# Learned estimates of DFT results for known or invented materials (not calculations)

[ML-r2SCAN+rVV10 with HSE06 band edges] Cu (111) contact to monolayer GaS (remark: this method failed a lab check): barrier height Φ_Bn = 0.6 eV
[ML-r²SCAN] SrRuC4 [Pbam, #55]: K_0 = 139 GPa
[ML-r²SCAN] Sr2Pd6As5 [I4/mmm, #139]: predicted bandgap energy = 0.0 eV
[ML-HSE06+SOC] In0.875Ga0.125As–In0.9375Al0.0625P heterointerface, pseudomorphic on Zn0.125Mg0.875Se(110) (remark: this method failed a lab check): band offset VBM(In0.875Ga0.125As) − VBM(In0.9375Al0.0625P) = 0.6 eV